Bi₀.₈₂Sb₀.₁₈ datasheet
ML-estimated C11 (typ.): 71 GPa
We note that BPPt₃ (space group P6/mmm) has an ML-estimated lattice constant a of 6.169 Å.
BaAgTeF is known to have a room-temperature ML-estimated work function of 3.45 electron-volts.
It is known that AgMnY (P6̄2m) has an ML-estimated out-of-plane lattice constant of 1.011 nm.